Estimated by a model fitted to DFT

At the ML-HSE06 level, a complex of N in place of one O atom and a F atom at an interstitial site in polar orthorhombic HfO2 (remark: shallow levels aren't counted) shows an energy of the +3/+2 transition above the valence band top of 1.51 eV.